Surrogate-model predictions

Calculations on Sn on Si's site next to a vacancy of Si in Si2N2O in Cmc21 with ML-estimated HSE06 yield a binding energy (positive if they attract) (Sn_Si(0) + v_Si(-2) → Sn_Si–v_Si(-2)) of 1.02 eV.